# Surrogate-model predictions for known or invented materials

ML-r2SCAN meta-GGA predicts that Ge₄NiGa in P4/mcc has a maximum plasma energy ħω_p of 6.22 eV. ML-r2SCAN+rVV10 gives cesium sulfide in Pnma (at T = 300 K) a tunnelling contribution as a percentage of thermal conductivity of 23.2. ML-r2SCAN+rVV10 with HSE06 band edges predicts that Pd on Mg's site in MgHgZn2Se4 in I-42m (in the growth that favours it most) (remark: further charges may be stable) has a defect formation energy ΔHD,q (q = -1, EF = EV) of 2.39 eV. ML-r2SCAN+U predicts that Li3NiFeSc3O8 in C2 has a Pugh ratio (K/G) of 1.78.